# Neural-network predictions for materials that may not exist

## ZrMgZn$_5$ (P4/mmm, tetragonal), (001) facet
ML-RPBE results
*CO adsorption energy ΔE from RPBE: -0.78 eV

## YNi$_2$ (111) (Fd-3m)/SrMg$_2$P$_2$ (0001) (P-3m1) interface
ML-r2SCAN+rVV10 results
remark: this method failed a lab check
W$_{sep}$: 1.91 J/m^2

## Tc in Co at 600 K
ML-r²SCAN results
ΔG$_{seg}$ (bulk → GB): -0.24 eV

## CsAgZrSeO$_2$ (P2$_1$/m, monoclinic)
ML-r2SCAN+rVV10 results
average electron effective mass: 0.88 m_e

## Ba$_3$Ta$_2$O$_8$ (R-3m, rhombohedral), tungsten-for-tantalum substitution
ML-r2SCAN with HSE06 band edges results
remark: further charges may be stable
trap level E$_t$ − E$_v$ (+/0): 4.69 eV

## LiGaSi$_2$Te$_6$ (Cc, monoclinic)
ML-HSEsol results
remark: without LO-TO splitting
ω$_{max}$(Γ): 418 cm⁻¹

## nickel orthotellurate (R3, rhombohedral)
ML-r2SCAN+U and HSE06 results
static relative permittivity: 9.7

## Ca$_2$TeSe (R-3m, rhombohedral), (10-17) facet
ML-r2SCAN+rVV10 results
ionization energy: 4.91 eV

## TiFe$_3$Rh$_4$ (P4/mmm, tetragonal), (102) facet
ML-r²SCAN results
electron work function: 4.41 eV

## HgPtBr$_5$ (C2/c, monoclinic), (11-1) facet
ML-r2SCAN+rVV10 results
surface energy: 0.19 J/m^2

## CdSeTe (81.25% Te)/Zn$_{0.3125}$Cd$_{0.1875}$Mg$_{0.5}$Te heterojunction, (110) orientation, at the in-plane lattice constant of MgS$_{0.0625}$Te$_{0.9375}$
ML-HSE06 + spin-orbit coupling results
remark: this method failed a lab check
E$_v$(first layer) - E$_v$(second layer): 0.29 eV

## Ba2FeO4 (P21/c), (011) surface, from the bulk band edges
ML-r2SCAN+U results
ionization energy: 4.32 eV

## LuBi$_7$Ta$_8$O$_{32}$ (C2, monoclinic)
ML-r²SCAN results
formation energy from the elements: -2.55 eV atom⁻¹

## MgPbN2 (Pna21), temperature: 300
ML-r²SCAN results
average lattice thermal conductivity κ$_L$ at 300 K without isotope scattering (Boltzmann transport equation, r2SCAN): 24.8 W m-1 K-1

## silicon monosulfide (Cmc2$_1$, orthorhombic)
ML-r2SCAN+rVV10 results
average electron effective mass: 0.39 m_e

## KNaMg2H6 (P21/c)
ML-r²SCAN results
predicted energy gap: 3.75 eV